Surrogate-model predictions

crystal, method, remark, work of separation W_sep [J/m^2]
P4/mmm MnPt(101) on R-3 ZnPtF6(01-12), estimated r²SCAN+rVV10, this method failed a lab check: work of separation, 1.92